A neutral Sn-site vacancy in Ca1 Pt2 Sn1 [P6_3/mmc] (in the tin-rich limit) was studied in ML-r²SCAN, where its defect formation energy equals 2.6 eV.